Machine-learning estimates, not calculations

Crystal; Space group; Case; Functional; Result
monoclinic HfO2; P21/c; N on O's site next to interstitial Mn; ML-estimated HSE; binding energy of the complex (isolated defects minus complex) for N_{O}^+3 + Mn_{i}^+4 -> (N_{O}-Mn_{i})^+7 -1.62 eV
aluminum nitride; -; diffusion of interstitial Cd, charge state 0; estimated r²SCAN; migration barrier 0.5 eV